Formula	Space group	Method	Formation energy [eV/atom]
Co<sub>3</sub>Ir<sub>2</sub>Pt<sub>2</sub>	C2/m, no. 12	ML-r²SCAN	0.0
Cs3Y4Cr2Te12	P63/mcm	ML-r²SCAN	-1.2
KLa<sub>2</sub>TlTe<sub>4</sub>	I4/m, no. 87	ML-r²SCAN	-1.5
Mg<sub>3</sub>Ga<sub>28</sub>SnIr<sub>32</sub>	P4/mmm, no. 123	ML-r²SCAN	-0.4